Machine-learning estimates, not calculations

- LiZn(110)/SrGa4(112) interface: ML-estimated r2SCAN+rVV10 work of separation W_sep 1.63 J/m²